The Al vacancy (V_Al) in tetragonal CaAlO2 in I41/a was studied in ML-DD-RSH-CAM (remark: further charges may be stable), where its (1+/0) level relative to the valence band maximum equals 0.72 eV.

Within ML-HSE06, Cl on the O site (Cl_O) in monoclinic C18H13NO in C2/c (remark: further charges may be stable) is found to have a (1+/0) level relative to the valence band maximum of 1.18 eV.

Within ML-r2SCAN+rVV10 with HSE06 band edges, H at an interstitial site (H_i) in orthorhombic Sn2GeO4 in Fddd (remark: further charges may be stable) is found to have a (1+/0) level relative to the valence band maximum of 1.63 eV.

Interstitial Ca (Ca_i) in tetragonal ordered Sr0.8Ca0.2O in I4/m was studied in ML-r2SCAN with HSE06 band edges (remark: further charges may be stable), where its (1+/0) level relative to the valence band maximum equals 4.91 eV.

Si vacancy in CaSiP2 in I-42d was studied in ML-HSE06 (remark: further charges may be stable), where its (1+/0) level relative to the valence band maximum equals 0.77 eV.

Within ML-HSE06, Er on the Ga site (Er_Ga) in orthorhombic Sr2Ga2O5 in Ima2 (remark: further charges may be stable; 4f levels left out) is found to have a (1+/0) level relative to the valence band maximum of 0.26 eV.

Zr on the La site (Zr_La) in trigonal La2CF2 in P-3m1 was studied in ML-r2SCAN+rVV10 with HSE06 band edges (remark: further charges may be stable), where its (1+/0) level relative to the valence band maximum equals 1.74 eV.

Cl on the Se site (Cl_Se) in trigonal TlPt2Se3 in P-3m1 was studied in ML-DD-RSH-CAM (remark: further charges may be stable), where its (1+/0) level relative to the valence band maximum equals 0.50 eV.